amorphous SiO2/HfO2 with a mixed-oxide dipole layer (75% La, 25% Rb) | ML-r²SCAN (remark: a learned potential made the glass; this method failed a lab check; the HfO2 is largely crystalline) | Vth shift: -1.021 V
BaYNiO4 (space group P4/nmm) | ML-r2SCAN+U | enthalpy of formation: -2.64 eV atom⁻¹
Sr6O5Cl2 (space group R-3m), (10-11) surface | ML-r²SCAN | E_vac − E_VBM: 4.34 eV
In0.125Ga0.875As0.625Sb0.375/In0.75Al0.25As0.8125P0.1875, coherently strained to (001)-oriented InP | ML-HSE06 + SOC (remark: this method failed a lab check) | band offset VBM(In0.125Ga0.875As0.625Sb0.375) − VBM(In0.75Al0.25As0.8125P0.1875): 0.51 eV
Mn4Co3Ru(100) surface (space group Pmmm) | ML-r²SCAN | work function: 4.35 eV
berlinite-type AlPO4(10−12)–Au(111) interface | ML-r2SCAN+rVV10 with HSE06 band edges | Schottky barrier height for electrons: 3.43 eV
Mg2GaO2(BO3) (space group C2/c) | ML-r²SCAN | high-frequency dielectric constant: 3.10
Ag2ZrTeO6 (space group R3), temp. 300 K | ML-r²SCAN | κL (isotopically pure): 1.62 W m-1 K-1
BaGa2Te2S2 (space group Cccm), (011) surface, from the bulk band edges | ML-r2SCAN+rVV10 | E_vac − E_VBM: 5.85 eV
V2Pd9Au(101) surface (space group P4/mmm) | ML-RPBE | nitrogen adsorption energy calculated with the RPBE functional: -0.53 eV
bilayer In2S5 (space group 15) | ML-r2SCAN+rVV10 (remark: this method failed a lab check) | work of adhesion (Wad): 0.380 J/m²
InxAl1−xAs (x = 0.5)/GaP1−xSbx (x = 0.75), coherently strained to (001)-oriented GaAs | ML-HSE06 + SOC (remark: this method failed a lab check) | band offset CBM(GaP0.25Sb0.75) − CBM(In0.5Al0.5As): 0.11 eV
Ca3Si8P14 (space group P21/c), C_P | ML-r2SCAN with HSE06 band edges (remark: further charges may be stable) | (−1/0) acceptor level above the valence band: 0.07 eV
GeTeSe glass (atomic ratio Ge:Te:Se = 17:19:64) | ML-r2SCAN+D3 (remark: a learned potential made the glass) | estimated Eg excluding tail states: 1.45 eV
Zr7Ti18B3Rh15(11-22) surface (space group P31m) | ML-RPBE | oxygen adsorption energy calculated with the RPBE functional: -2.87 eV
SrZrCoGe2 (space group C2/m) | ML-r²SCAN | plasma energy: 1.84 eV